Predictions of a model fitted to DFT for materials that may not exist (not calculations):

formula  method  remark  result
26.6Ta2O5·38SiO2·35.4SrO glass  ML-DFT-HSE06  a learned potential made the glass  predicted gap with tail states 5.04 eV
Ge23As28Sb49 glass  ML-r2SCAN+D3  a learned potential made the glass  predicted gap without tail states 1.09 eV
64.7SiO2·15.6Sc2O3·19.7TiO2 glass  ML-DFT-r2SCAN  a learned potential made the glass  predicted gap with tail states 3.33 eV
amorphous S88Ta12 oxide  ML-DFT-r2SCAN  a learned potential made the glass  predicted gap with tail states 3.58 eV
Al0.61Si0.24Sc0.15O1.281N0.226 glass  ML-DFT-HSE06  a learned potential made the glass  predicted gap with tail states 4.55 eV
56.5La2O3·17.4Al2O3·26.1SiO2 glass  ML-DFT-r2SCAN  a learned potential made the glass  predicted gap with tail states 4.17 eV
Ge24S76 glass  ML-DFT-HSE06  a learned potential made the glass  predicted gap without tail states 3.19 eV
a-Ge-Al-O-N (cation ratio Ge:Al = 54:46, N/(N+O) = 0.25)  ML-DFT-HSE06  a learned potential made the glass  predicted gap with tail states 3.81 eV
amorphous Si57Al28Ta15 oxide  ML-DFT-HSE06  a learned potential made the glass  predicted gap with tail states 5.07 eV
amorphous Y44Si36La11Mg9 oxide  ML-DFT-HSE06  a learned potential made the glass  predicted gap with tail states 5.55 eV
34.2La2O3·63SiO2·2.7Y2O3 glass  ML-DFT-HSE06  a learned potential made the glass  predicted gap with tail states 5.66 eV
Si0.61Al0.27La0.12O1.225N0.387 glass  ML-DFT-r2SCAN  a learned potential made the glass  predicted gap with tail states 3.41 eV
73.4SiO2·20.2MgO·6.4Y2O3 glass  ML-DFT-HSE06  a learned potential made the glass  predicted gap with tail states 5.72 eV
amorphous Sr41Al31Si22Ti6 oxide  ML-DFT-r2SCAN  a learned potential made the glass  predicted gap with tail states 3.84 eV
87.6SiO2·7.3Sc2O3·5.1La2O3 glass  ML-DFT-HSE06  a learned potential made the glass  predicted gap with tail states 5.81 eV
Sc15Ge25S60 glass  ML-r2SCAN+D3  a learned potential made the glass  predicted gap without tail states 2.27 eV
Si20Sb11Se69 glass  ML-r2SCAN+D3  a learned potential made the glass  predicted gap without tail states 1.92 eV
amorphous Ge38Se42Te20  ML-DFT-HSE06  a learned potential made the glass  predicted gap without tail states 1.67 eV
amorphous S80Al20 oxynitride with 30% N  ML-DFT-HSE06  a learned potential made the glass  predicted gap with tail states 4.22 eV
41.4La2O3·27Al2O3·11.7Ta2O5·19.8SiO2 glass  ML-DFT-HSE06  a learned potential made the glass  predicted gap with tail states 5.38 eV
Sr0.52Si0.48O1.309N0.114 glass  ML-DFT-r2SCAN  a learned potential made the glass  predicted gap with tail states 3.57 eV
59SiO2·22MgO·19TiO2 glass  ML-DFT-HSE06  a learned potential made the glass  predicted gap with tail states 4.46 eV
Al0.5Si0.38La0.12O1.208N0.321 glass  ML-DFT-HSE06  a learned potential made the glass  predicted gap with tail states 4.45 eV
64Ga2O3·36La2O3 glass  ML-DFT-HSE06  a learned potential made the glass  predicted gap with tail states 4.63 eV